In place of calculations or measurements, all entries below give a machine-learned model's estimate of what the named method would yield. Some random noise has been added.

We consider NiAl(110) bonded to B-ended aluminium diboride-type YB2(0001) with F at an areal density of 6.4 nm^-2 in between (remark: this method has passed no lab check, and failed one on pairs that react), for which the surrogate r2SCAN+rVV10 relaxed adhesion energy (work per area to split the interface, minimized over which surface keeps the impurity) is 2.07 J/m².
At the surrogate HSE06 level, the binding energy for a complex of the Br_S substitutional defect and the Co_W substitutional defect at nearest-neighbour separation in monolayer WS2 (remark: all defects neutral) is 2.8 eV.
Using surrogate r2SCAN, we find that the segregation energy (minimum dopant energy over interface sites minus its energy within the semiconductor) for an interface between TaSi2 and SiGe(110) containing an extra B atom between lattice sites (remark: an idealized interface) is about -3.1 eV.
We consider germanium containing a single Au interstitial attached to the As4V cluster, for which the surrogate HSE06 interstitial detachment energy (cost of moving the added interstitial far from the cluster, all species neutral) is 3.1 eV.
The interfacial segregation energy obtained with surrogate r2SCAN for an interface between Zr3In and Si(001) containing S on a host lattice site (remark: an idealized interface) is -3.2 eV.
Our surrogate r2SCAN estimate of the dopant segregation energy (positive if the dopant prefers the semiconductor interior to every interface site) for a single Pt interstitial at the junction of PdGa5 (relaxed from COD 1522867) and Si(001) (remark: an idealized interface) is -2.69 eV.
